# Values estimated by a neural network (not calculations)

HfCu gate on ZrO2 by ML-r2SCAN meta-GGA (remark: a learned potential made the glass; this method failed a lab check) => effective workfunction Φ_eff 3.74 eV